## a-As0.49Se0.18S0.18Ge0.15
ML-r²SCAN+D3 results
remark: a learned potential made the glass
estimated band gap (tail states excluded): 1.52 eV

## a-S0.86Ge0.08As0.06
ML-HSE06 hybrid DFT results
remark: a learned potential made the glass
estimated band gap (tail states excluded): 3.15 eV

## amorphous Sb10Te90
ML-HSE06 hybrid DFT results
remark: a learned potential made the glass
estimated band gap (tail states excluded): 1.06 eV

## a-As0.54Se0.37Ge0.09
ML-HSE06 hybrid DFT results
remark: a learned potential made the glass
estimated band gap (tail states excluded): 1.94 eV

## a-Si0.48Al0.44Mg0.08Ox
ML-HSE06 hybrid DFT results
remark: a learned potential made the glass
estimated band gap Eg including band-tail states: 5.59 eV

## a-Si0.62Sc0.32La0.06Ox
ML-r2SCAN meta-GGA results
remark: a learned potential made the glass
estimated band gap Eg including band-tail states: 4.33 eV

## a-Si0.5Y0.36Ti0.14Ox
ML-r2SCAN meta-GGA results
remark: a learned potential made the glass
estimated band gap Eg including band-tail states: 3.39 eV

## amorphous Si72Ta24Al4 oxide
ML-r2SCAN meta-GGA results
remark: a learned potential made the glass
estimated band gap Eg including band-tail states: 4.03 eV

## Si0.77In0.16Ti0.07O1.67N0.17 glass
ML-HSE06 hybrid DFT results
remark: a learned potential made the glass
estimated band gap Eg including band-tail states: 3.95 eV

## amorphous silicon yttrium tantalum oxynitride (Si0.61Y0.27Ta0.12O1.065N0.573)
ML-r2SCAN meta-GGA results
remark: a learned potential made the glass
estimated band gap Eg including band-tail states: 2.96 eV

## a-Se0.52Ge0.27Sb0.14Si0.07
ML-HSE06 hybrid DFT results
remark: a learned potential made the glass
estimated band gap (tail states excluded): 1.86 eV

## a-La0.39Si0.36Al0.25Ox
ML-HSE06 hybrid DFT results
remark: a learned potential made the glass
estimated band gap Eg including band-tail states: 5.61 eV

## a-Ge0.42Se0.34Mg0.15S0.09
ML-HSE06 hybrid DFT results
remark: a learned potential made the glass
estimated band gap (tail states excluded): 2.03 eV

## amorphous silicon titanium oxide (Ti/(Si+Ti) = 0.12)
ML-HSE06 hybrid DFT results
remark: a learned potential made the glass
estimated band gap Eg including band-tail states: 5.39 eV

## a-Si0.58Sr0.34La0.08Ox
ML-r2SCAN meta-GGA results
remark: a learned potential made the glass
estimated band gap Eg including band-tail states: 4.39 eV

## amorphous yttrium tantalum oxynitride (Y0.52Ta0.48O1.779N0.134)
ML-r2SCAN meta-GGA results
remark: a learned potential made the glass
estimated band gap Eg including band-tail states: 3.52 eV